- Immm Nb3B4(001) on Fm-3m CaF2(111): ML-r2SCAN+rVV10 with HSE06 band edges (remark: this method failed a lab check) hole injection barrier 7.4 eV
- Ta2C (0001) [P-3m1]/YI3 (0001) [R-3] Schottky contact: ML-r2SCAN+rVV10 with HSE06 band edges (remark: this method failed a lab check) hole injection barrier 2.5 eV
- Ti5Si4 (100) [P41212]/AlP (110) [F-43m] Schottky contact, coincidence cell 3: ML-r2SCAN+rVV10 with HSE06 band edges (remark: this method failed a lab check) hole injection barrier 1.6 eV
- MoP (0001) [P-6m2]/BaSnO3 (100) [Pm-3m] Schottky contact: ML-r2SCAN+rVV10 with HSE06 band edges (remark: this method failed a lab check) hole injection barrier 3.1 eV
- Pm-3m TmAu(110) on F-43m SiGe(110): ML-r2SCAN+rVV10 with HSE06 band edges (remark: this method failed a lab check; 4f levels left out) hole injection barrier 0.2 eV
- I4/mmm TiAl3(112) on I-42d ZnSnSb2(110): ML-r2SCAN+rVV10 with HSE06 band edges (remark: this method failed a lab check) hole injection barrier 0.1 eV
- Pt (100) [Fm-3m]/Cu2ZnSnS4 (100) [I-4] Schottky contact: ML-r2SCAN+rVV10 with HSE06 band edges (remark: this method failed a lab check) hole injection barrier 0.7 eV
- Ti3O (0001) [P-31c]/La2O2S (0001) [P-3m1] Schottky contact: ML-r2SCAN+rVV10 with HSE06 band edges (remark: this method failed a lab check) hole injection barrier 3.6 eV
- W (110) [Im-3m]/BeSiN2 (010) [Pna21] Schottky contact: ML-r2SCAN+rVV10 with HSE06 band edges (remark: this method failed a lab check) hole injection barrier 3.4 eV
- Nb5Ge3 (101) [I4/mcm]/LiC (101) [Immm] Schottky contact: ML-r2SCAN+rVV10 with HSE06 band edges (remark: this method failed a lab check) hole injection barrier 4.0 eV
- FeRh (110) [Pm-3m]/RuAs2 (001) [Pnnm] Schottky contact: ML-r2SCAN+rVV10 with HSE06 band edges (remark: this method failed a lab check) hole injection barrier 0.5 eV
- R-3m PtCoO2(01-12) on Pnma BeAl2O4(010): ML-r2SCAN+rVV10 with HSE06 band edges (remark: this method failed a lab check) hole injection barrier 3.7 eV
- RuAl (110) [Pm-3m]/LaCuO2 (01-12) [R-3m] Schottky contact: ML-r2SCAN+rVV10 with HSE06 band edges (remark: this method failed a lab check) hole injection barrier 2.2 eV
- Pd (100) [Fm-3m]/La4O4Se3 (100) [Amm2] Schottky contact: ML-r2SCAN+rVV10 with HSE06 band edges (remark: this method failed a lab check) hole injection barrier 1.1 eV
- LaRh2 (110) [Fd-3m]/CaF2 (110) [Fm-3m] Schottky contact, coincidence cell 2: ML-r2SCAN+rVV10 with HSE06 band edges (remark: this method failed a lab check) hole injection barrier 7.1 eV
- Ta (100) [Im-3m]/NaBr (100) [Fm-3m] Schottky contact: ML-r2SCAN+rVV10 with HSE06 band edges (remark: this method failed a lab check) hole injection barrier 4.6 eV
- YH2 (111) [Fm-3m]/Lu2O3 (110) [Ia-3] Schottky contact: ML-r2SCAN+rVV10 with HSE06 band edges (remark: this method failed a lab check) hole injection barrier 4.3 eV
- Tl (10-10) [P63/mmc]/Cu2HgGeS4 (001) [I-42m] Schottky contact: ML-r2SCAN+rVV10 with HSE06 band edges (remark: this method failed a lab check) hole injection barrier 0.9 eV
- Cr3C2 (001) [Pnma]/Ba2ZrO4 (001) [I4/mmm] Schottky contact: ML-r2SCAN+rVV10 with HSE06 band edges (remark: this method failed a lab check) hole injection barrier 4.0 eV
- CoSi2 (111) [Fm-3m]/BaSiO3 (001) [P212121] Schottky contact: ML-r2SCAN+rVV10 with HSE06 band edges (remark: this method failed a lab check) hole injection barrier 4.6 eV
- CoGa (110) [Pm-3m]/MgB7 (010) [Imma] Schottky contact: ML-r2SCAN+rVV10 with HSE06 band edges (remark: this method failed a lab check) hole injection barrier 1.0 eV
- Os (10-10) [P63/mmc]/CdSe (10-10) [P63mc] Schottky contact: ML-r2SCAN+rVV10 with HSE06 band edges (remark: this method failed a lab check) hole injection barrier 1.5 eV
- LaBi (100) [Fm-3m]/HfO2 (110) [Pca21] Schottky contact: ML-r2SCAN+rVV10 with HSE06 band edges (remark: this method failed a lab check) hole injection barrier 4.3 eV
- LaSe (100) [Fm-3m]/Ca2PI (0001) [R-3m] Schottky contact: ML-r2SCAN+rVV10 with HSE06 band edges (remark: this method failed a lab check) hole injection barrier 2.0 eV
- Al (111) [Fm-3m]/ScNbO4 (010) [P2/c] Schottky contact: ML-r2SCAN+rVV10 with HSE06 band edges (remark: this method failed a lab check) hole injection barrier 4.5 eV
- Sr (0001) [P63/mmc]/WS2 (0001) [P63/mmc] Schottky contact: ML-r2SCAN+rVV10 with HSE06 band edges (remark: this method failed a lab check) hole injection barrier 1.0 eV
- LaMg2 (100) [Fd-3m]/ZnTe (110) [F-43m] Schottky contact: ML-r2SCAN+rVV10 with HSE06 band edges (remark: this method failed a lab check) hole injection barrier 1.1 eV
- Re (0001) [P63/mmc]/Sr2B2O5 (001) [P21/c] Schottky contact: ML-r2SCAN+rVV10 with HSE06 band edges (remark: this method failed a lab check) hole injection barrier 4.4 eV
- Fm-3m LaMg3(111) on P21/m V2O5(001): ML-r2SCAN+rVV10 with HSE06 band edges (remark: this method failed a lab check) hole injection barrier 2.6 eV
- LaGa2 (10-12) [P6/mmm]/ZnSe (111)A [F-43m] Schottky contact: ML-r2SCAN+rVV10 with HSE06 band edges (remark: this method failed a lab check) hole injection barrier 1.7 eV
- I41md NbAs(001) on P4/nmm BaHI(001): ML-r2SCAN+rVV10 with HSE06 band edges (remark: this method failed a lab check) hole injection barrier 2.7 eV
- VN (100) [Fm-3m]/PdS (001) [P42/m] Schottky contact: ML-r2SCAN+rVV10 with HSE06 band edges (remark: this method failed a lab check) hole injection barrier 1.0 eV